Output of a DFT surrogate for possibly hypothetical materials (not calculations).

When orthorhombic Ga5P3STe2 [Pmm2, orthorhombic] is calculated with ML-r2SCAN meta-GGA (remark: without LO-TO splitting), the highest zone-center phonon is 396 cm-1. We ran ML-r2SCAN+U on monoclinic F6Hg3O2V [C2/m, monoclinic] (remark: without LO-TO splitting) and found that its highest zone-center phonon is 787 cm-1. When rhombohedral Cr2Ir2K3O9 [R-3, rhombohedral] is calculated with ML-r2SCAN meta-GGA (remark: without LO-TO splitting), the highest zone-center phonon is 675 cm-1. We ran ML-r2SCAN meta-GGA on cubic Al12MoTm3 [Im-3, cubic] (remark: without LO-TO splitting) and found that its highest zone-center phonon is 353 cm-1. When Ni2SbTe2 [P63/mmc] is calculated with ML-r2SCAN+rVV10 (remark: without LO-TO splitting), the highest zone-center phonon is 240 cm-1. We ran ML-r2SCAN meta-GGA on tetragonal H6InK4Na3O8 [I4/mcm, tetragonal] (remark: without LO-TO splitting) and found that its highest zone-center phonon is 3439 cm-1. We ran ML-r2SCAN meta-GGA on Ir2S3 [Cc] (remark: without LO-TO splitting) and found that its highest zone-center phonon is 463 cm-1. We ran ML-r2SCAN meta-GGA on cubic Al18Mg3V2 [Fd-3m, cubic] (remark: without LO-TO splitting) and found that its highest zone-center phonon is 424 cm-1. When Si3Ge3N8 [P-1] is calculated with ML-r2SCAN meta-GGA (remark: without LO-TO splitting), the highest zone-center phonon is 1067 cm-1. When rhombohedral Au2Sr3 [R-3, rhombohedral] is calculated with ML-r2SCAN meta-GGA (remark: without LO-TO splitting), the highest zone-center phonon is 130 cm-1. When rhombohedral Be2Co3P2 [R3m, rhombohedral] is calculated with ML-r2SCAN+rVV10 (remark: without LO-TO splitting), the highest zone-center phonon is 586 cm-1. When tetragonal FeK2O7V2 [P-42_1m, tetragonal] is calculated with ML-r2SCAN+U (remark: without LO-TO splitting), the highest zone-center phonon is 950 cm-1.